Estimates, from a fitted model

Columns: ML-estimated static dielectric constant; ML-estimated formation enthalpy [eV per atom]; ML-estimated hardness [GPa]; ML-estimated bulk modulus [GPa]
Ca₃B₅N₇: 10, -1.31, 10.8, 110
Hf0.25Zr0.25Ti0.25Mo0.075W0.175O2: 33, -3.16, 9.5, 190
Zr₀.₅₇Ti₀.₄₃PbO₃: 260, -2.62, 4.79, 100
HoBi₂O₄: 30, -2.13, 3.99, 72
Ca₄ErLa₃O₁₀: 24, -3.56, 6.6, 110
ZnGe₂Pb₂O₇ (No. 113): 20, -1.67, 4.38, 74
Pr2SeTeO4 (P21/c): 15, -2.56, 4.76, 77
MgLi2Ta2O7: 25, -2.95, 8.9, 130
DySiTaO6: 19, -3.40, 8.8, 150
Na₃VW₂O₁₀: 8, -2.32, 3.39, 50
Mn₂S₇: 10, -0.53, 3.35, 46
BaLi₅TlO₅: 13, -1.98, 3.70, 76
ZrH₆Cl₄O₃: 6.6, -1.46, 1.10, 16
Cs2SrFe2P4O15 (P21/c): 9, -2.54, 6.7, 65
Ba₅P₂Ta₂O₁₅: 14, -3.24, 6.1, 80
LiSrNbO4: 17, -2.99, 5.8, 90
Zr₀.₉Ti₀.₁PbO₃: 110, -2.68, 5.4, 110
Ba₂Mg₀.₉₇Zn₀.₀₃WO₆: 18, -3.02, 11.6, 140
Mo₂As₂O₁₁: 11, -1.68, 5.6, 49
La₁.₈Y₀.₂O₂CN₂: 15, -2.33, 5.2, 110
BaFeAlO₄: 12, -2.79, 5.9, 90
Be₀.₃₂Mg₀.₆₈O: 9, -3.11, 9.6, 170
Pb₀.₈Ba₀.₂MnO₃: 47, -1.83, 5.6, 110
Br₅Cs₂Na₃O₁₅: 6.2, -0.72, 1.87, 22